Calculated results with some random noise added

compound & space group & system & theory & result \\
\hline
wurtzite gallium mononitride & - & B substitutional on Ga complexed with a N self-interstitial (B(Ga)–N(i)) & approximate HSE & binding energy for B(Ga)[+1] + N(i)[+2] -> (B(Ga)–N(i))[+3] (> 0 is attractive) 1.82 eV \\
monoclinic HfO2 & P21/c & Al on Hf's site next to N on O's site & approximate HSE & binding energy for neutral pair from neutral constituents (> 0 is attractive) 1.91 eV \\